Neither calculated nor measured, every value below is a machine-learned model's estimate of what the named method would find. Some random noise has been added.

Within the ML-predicted HSE06 approximation, the pair binding energy (neutral charge states, negative if unbound) for Li at a site normally held by Ge and interstitial Pt on neighbouring sites in germanium takes the value 3.2 eV.
[ML-predicted HSE06] The stepwise interstitial binding energy for the dopant-decorated vacancy AsV in Si (Fd-3m) with one N atom in an interstitial position attached (remark: all defects neutral) is about 4.0 eV.
Turning to the BV complex in Si after capturing a single Ru interstitial, the ML-predicted HSE06 interstitial binding energy (relative to the existing neutral cluster and a distant neutral interstitial, positive if bound) amounts to 4.76 eV.
With the ML-predicted HSE06 functional, the pair binding strength (energy by which the neutral pair lies below its separate neutral constituents) for SiGe, ordered as zinc blende (the real alloy is random) containing interstitial Cr and the Hf_Ge substitutional defect as nearest neighbours works out to about 1.1 eV.
The ML-predicted HSE06 functional places the defect-defect binding energy for a complex of substitutional O and a single Mn atom replacing Ge at nearest-neighbour separation in germanium (remark: all defects neutral) at 1.84 eV.
Density functional theory with ML-predicted HSE06 puts the pair dissociation energy (energy needed to split the neutral pair into isolated neutral defects) for the Pt-on-Si substitution adjacent to the Li interstitial in SiGe, ordered as zinc blende (the real alloy is random) at 1.5 eV.
Result for C on a host lattice site next to one Pt atom in an interstitial position in germanium, ML-predicted HSE06 level, neutral binding energy (referenced to the two isolated neutral defects, positive if pairing is favoured): 0.33 eV.
The ML-predicted HSE06 pairing energy (isolated neutral defects minus neutral pair, positive if bound) for Bi occupying one Si site as a nearest neighbour of S on a host lattice site in silicon is 0.9 eV.
For a system consisting of a pair of adjacent defects in Si comprising an interstitial S atom and the Cr-on-Si substitution, the ML-predicted HSE06 binding energy (separated minus paired, all defects neutral) is about 1.0 eV.
The ML-predicted HSE06 data give the pairwise binding energy for Mg at a site normally held by Ge and the Hf_i defect on neighbouring sites in SiGe, ordered as zinc blende (the real alloy is random) (remark: all defects neutral) as about 2.6 eV.
In this work, the pair binding strength (energy by which the neutral pair lies below its separate neutral constituents) for substitutional Se on the Ge site immediately neighbouring the Ag_i defect in Ge at the ML-predicted HSE06 level is 0.9 eV.
